# Values estimated by a neural network for materials that may not exist

[ML-r2SCAN+U] copper molybdenum oxide (Cu3MoO4) in Pmn21, no. 31: estimated least direct gap = 0.63 eV
[ML-r2SCAN] BaCeSb2S6 in C2/c, no. 15: estimated least direct gap = 0.79 eV
[ML-r2SCAN] calcium titanium bismuth oxide (Ca7Ti7Bi2O24) in P4/mmm, no. 123: estimated least direct gap = 2.29 eV
[ML-r2SCAN] lithium platinum selenide (Li2PtSe2) in Immm, no. 71: estimated least direct gap = 1.43 eV
[ML-r2SCAN+rVV10] rubidium mercury sulfide (Rb6HgS4) in I-43m, no. 217: estimated least direct gap = 2.04 eV
[ML-r2SCAN+rVV10] Na2GeBr2F4 in I4/mmm, no. 139: estimated least direct gap = 4.38 eV
[ML-HSE06] SeNF3 in P41, no. 76: estimated least direct gap = 5.80 eV
[ML-r2SCAN+rVV10] CuAl2SbO6 in P3c1, no. 158: estimated least direct gap = 0.65 eV
[ML-HSE06] KCaMg2ScSe6 in C2, no. 5: estimated least direct gap = 2.28 eV
[ML-r2SCAN] LiMgPS4 in I-4, no. 82: estimated least direct gap = 3.39 eV
[ML-HSE06] sodium aluminum fluoride (Na3AlF6) in R-3, no. 148: estimated least direct gap = 9.15 eV
[ML-HSE06] YCu3O2(SO3)2Br in Pmmn, no. 59: estimated least direct gap = 2.84 eV
[ML-HSE06] KPb2Se6Cl9 in P21, no. 4: estimated least direct gap = 2.78 eV
[ML-r2SCAN+rVV10] yttrium indium carbide (YIn3C3) in P213, no. 198: estimated least direct gap = 0.84 eV
[ML-HSE06] AlCo5(P2O7)4 in P-1, no. 2: estimated least direct gap = 1.87 eV
[ML-r2SCAN+rVV10] ScCrGaSbBr8 in Cc, no. 9: estimated least direct gap = 1.35 eV
[ML-HSE06] calcium zirconium oxide (CaZr2O5) in Pbcn, no. 60: estimated least direct gap = 5.66 eV
[ML-HSE06+D3] NaAgAl2Te4 in I-4: estimated least direct gap = 2.64 eV
[ML-r2SCAN0] Tb3SbSe3 in C2/m (remark: 4f levels left out): estimated least direct gap = 1.35 eV
[ML-r2SCAN+U] copper platinum fluoride (CuPt2F6) in C2/m, no. 12: estimated least direct gap = 1.00 eV
[ML-HSE06] K3NpO4 in Cmmm: estimated least direct gap = 3.27 eV
[ML-r2SCAN] lithium strontium technetium arsenide (LiSr2TcAs4) in P21/m, no. 11: estimated least direct gap = 0.48 eV
[ML-r2SCANh] Ni6W2Sb2O17 in R32, no. 155: estimated least direct gap = 3.55 eV
[ML-r2SCAN] yttrium titanium molybdenum oxide (Y2TiMoO8) in I-4, no. 82: estimated least direct gap = 3.01 eV
[ML-HSE06] NaSr3BSbAsTe2 in P21/c: estimated least direct gap = 1.94 eV
[ML-HSE06] lithium iron chloride (Li2FeCl5) in C2/c, no. 15: estimated least direct gap = 2.98 eV
[ML-r2SCAN] NaSrNbTcO6 in Fdd2, no. 43: estimated least direct gap = 1.13 eV
[ML-HSE06] SrMn(PO4)2 in P-1: estimated least direct gap = 2.36 eV
[ML-HSE06] Na3U3Mn2O8F12 in P21/c, no. 14: estimated least direct gap = 3.12 eV
[ML-r2SCAN+U+rVV10] Cs2VICl5 in I4mm: estimated least direct gap = 0.70 eV
[ML-HSE06] thallium iridium tungsten oxide (TlIrW2O8) in C2/c, no. 15: estimated least direct gap = 2.27 eV
[ML-HSE06] Hf(SO4)2 in P-3m1: estimated least direct gap = 6.26 eV